compound, symmetry, method, plasma frequency [eV]
Cu-Zn compound Cu5Zn4, "C2/m, #12", ML-r2SCAN meta-GGA, 8.74
RbPtTeS6, "P312, #149", ML-r2SCAN meta-GGA, 1.02
Ba3Ge2Ca2, "C2/m, #12", ML-r2SCAN meta-GGA, 1.26
W3FeP2 (tungsten iron phosphide), "Pmc2_1, #26", ML-r2SCAN meta-GGA, 2.01
Sr4MnNi5Se4 (strontium manganese nickel selenide), "Pmmn, #59", ML-r2SCAN meta-GGA, 1.92
Co-Pd-Sn compound Co2PdSn4, "R-3m, #166", ML-r2SCAN meta-GGA, 4.41
Ca5VP4 (calcium vanadium phosphide), "P2_1/m, #11", ML-r2SCAN meta-GGA, 0.60
Zn-Fe-Bi-Ru compound Zn12FeBi4Ru, "R3m, #160", ML-r2SCAN meta-GGA, 2.40
Ca2IrAu4Al3, P-4m2, ML-r2SCAN meta-GGA, 4.25
Y3Sc5Ni8, Pm-3m, ML-r2SCAN meta-GGA, 5.39
Ti10Nb2Cu4P4Pt3, "I4/mmm, #139", ML-r2SCAN meta-GGA, 2.48
LiLa2S3 (lithium lanthanum sulfide), "P3m1, #156", ML-r2SCAN meta-GGA, 2.35
Sc2Rh5MgGe2 (scandium rhodium magnesium germanide), "P4/mbm, #127", ML-r2SCAN meta-GGA, 3.35
Sc3Ag4Si4, Immm, ML-r2SCAN meta-GGA, 2.94
La6Sb5P, "C2/m, #12", ML-r²SCAN+rVV10, 0.94
MgSc2Zr, C2/m, ML-r2SCAN meta-GGA, 2.26
CoCuSb2, P-3m1, ML-r2SCAN meta-GGA, 5.32
Sc-Cu-Ga compound Sc3Cu2Ga4, "C2/m, #12", ML-r2SCAN meta-GGA, 3.69
CdZr3Pd2, Pmc21, ML-r2SCAN meta-GGA, 2.33
Ti3Sb6Te3O7, "P-3m1, #164", ML-r2SCAN meta-GGA, 3.40
CaMgZnGa2, I-4m2, ML-r2SCAN meta-GGA, 5.76
Sr8CuRh3O16 (strontium copper rhodium oxide), "I-42m, #121", ML-r2SCAN meta-GGA, 1.65
Ba2CuTe3 (barium copper telluride), "P1, #1", ML-r2SCAN meta-GGA, 1.24
AuZr, Pnma, ML-r2SCAN meta-GGA, 3.09